Rough figures, taken from calculations and perturbed at random

{"formula": "hafnium oxide", "sg": "No. 29", "case": "strontium–tantalum complex (Sr_{Hf}–Ta_{Hf})", "xc": "approximate HSE", "remark": "the host may rearrange around Sr_Hf–Ta_Hf(+2); the host may rearrange around Sr_Hf–Ta_Hf(+1)", "E(+2/+1) - E_VBM [eV]": 1}
{"formula": "alpha-gallium nitride", "case": "aluminum–manganese complex (Al_{Ga}–Mn_{Ga})", "xc": "approximate HSE", "E(+1/0) - E_VBM [eV]": 0.48}
{"formula": "diamond (carbon)", "case": "oxygen–tin complex (O_{C}–Sn_{C})", "xc": "approximate HSE", "E(0/-1) - E_VBM [eV]": 3.6}
{"formula": "α-alumina", "case": "carbon–gallium complex (C_{Al}–Ga_{Al})", "xc": "approximate HSE", "remark": "C_Al–Ga_Al(-1) has rearranged away from the named sites; C_Al–Ga_Al(-4) has rearranged away from the named sites; the host may rearrange around C_Al–Ga_Al(-4); C_Al–Ga_Al(-4) may not be converged", "E(-1/-4) - E_VBM [eV]": 5.66}
{"formula": "HZO", "sg": "No. 7", "case": "aluminum–nitrogen complex (Al_{Zr}–N_{O}), long-range-ordered alloy", "xc": "approximate HSE", "E(+3/+1) - E_VBM [eV]": 2.89}
{"formula": "monoclinic gallium oxide", "case": "sulfur–gallium complex (S_{O}–Gaᵢ)", "xc": "approximate HSE", "remark": "S_O–Ga_i(+5) may not be converged; S_O–Ga_i(+3) may not be converged", "E(+5/+3) - E_VBM [eV]": 1.22}
{"formula": "diamond cubic silicon", "case": "tellurium–oxygen complex (Te_{Si}–Oᵢ)", "xc": "approximate HSE", "E(+2/+1) - E_VBM [eV]": 0.29}
{"formula": "β-silicon carbide", "case": "boron–vacancy complex (B_{Si}–V_{Si})", "xc": "approximate HSE", "remark": "B_Si–v_Si(0) can rearrange into a lower defect; B_Si–v_Si can rearrange into a lower defect", "E(0/-1) - E_VBM [eV]": 0.78}